Estimates for ideal, clean interfaces

## film of P6_3/mmc Zr2InN(0001) on I4/mmm Bi2O2Se(112)
ML-predicted r2SCAN+rVV10 results
remark: this method failed a lab check: work of separation
ideal work of separation: 4.1 J m-2

## P21/m HfTe3(001) on Fm-3m Co2MnGe(110)
ML-predicted r2SCAN+rVV10 results
ideal work of separation: 1.8 J m-2

## film of Fm-3m Co2FeGa(100) on C2/m Gd3BiO3(100)
ML-predicted r2SCAN+rVV10 results
remark: this method failed a lab check: work of separation
ideal work of separation: 2.3 J m-2

## film of Fm-3m LaBi(100) on C2/m Sc2Si2O7(010)
ML-predicted r2SCAN+rVV10 results
remark: this method failed a lab check: work of separation
ideal work of separation: 0.8 J m-2